{"compound": "BeCu/3C-SiC(001) contact", "method": "ML-r²SCAN", "interface energy per unit area [J m-2]": 1.9}
{"compound": "AuRuTe4", "space_group": "P2/m", "system": "(100) surface", "method": "ML-RPBE", "adsorption energy of atomic nitrogen at the GGA-RPBE level [eV]": 2.1}
{"compound": "C6H18Cl2N2O4", "space_group": "P1", "method": "ML-HSE", "estimated band gap E_g [eV]": 6.7}
{"compound": "monolayer GeS on ZrSiS", "method": "ML-r2SCAN+rVV10 with HSE06 band edges", "remark": "this method failed a lab check", "electron Schottky barrier [eV]": 1.6}
{"compound": "SnGeO4 (331)", "space_group": "Cmmm", "method": "ML-r²SCAN", "surface energy σ [J m-2]": 1.4}
{"compound": "CrNi2Se6", "space_group": "P-3m1", "method": "ML-r2SCAN+rVV10", "K_0 [GPa]": 51}
{"compound": "SiO2/HfO2 (amorphous, dipole layer: W oxide, cation dose: 3.6×10¹⁴/cm²)", "method": "ML-r²SCAN", "remark": "a learned potential made the glass; this method failed a lab check; the HfO2 is largely crystalline", "V_t shift [V]": -0.22}
{"compound": "amorphous germanium-silicon-tellurium (22 at.% Ge, 9 at.% Si and 69 at.% Te)", "method": "ML-r2SCAN+D3", "remark": "a learned potential made the glass", "estimated gap without tail states [eV]": 1.0}
{"compound": "amorphous Hf48Nb29P23 oxide", "method": "ML-r2SCAN+rVV10", "remark": "a learned potential made the glass", "Young's modulus of elasticity [GPa]": 86}
{"compound": "P-6m2 GaSe(0001) on R-3c AlF3(01-12)", "method": "ML-r2SCAN+rVV10 with HSE06 band edges", "valence band step from AlF3 to GaSe [eV]": 7.0}
{"compound": "amorphous indium-silicon-tellurium (52 at.% In, 18 at.% Si and 30 at.% Te)", "method": "ML-r2SCAN+rVV10", "remark": "a learned potential made the glass", "Young's modulus of elasticity [GPa]": 38}
{"compound": "AgVO3·H2O", "space_group": "Pnma", "system": "substitutional Mo impurity at the vanadium site (Mo_V)", "method": "ML-r2SCAN+rVV10 with HSE06 band edges", "remark": "further charges may be stable", "(+/0) charge transition level above the VBM [eV]": 2.3}
{"compound": "CrNa2RbO4", "space_group": "P21/m", "method": "ML-r2SCAN+U, with HSE06's ε∞", "static ε_r": 8}
{"compound": "Bi12RuO20", "space_group": "I23", "method": "ML-r2SCANh", "estimated band gap E_g [eV]": 1.7}
{"compound": "In0.1875Al0.0625Ga0.75As/InP on GaAs(001)", "method": "ML-HSE06+SOC", "remark": "this method failed a lab check", "valence band step from InP to In0.1875Al0.0625Ga0.75As [eV]": 0.3}
{"compound": "Sn3CuTl2LiRb2Te12", "space_group": "P-1", "method": "ML-r2SCAN+rVV10", "modulus of elasticity in shear [GPa]": 8}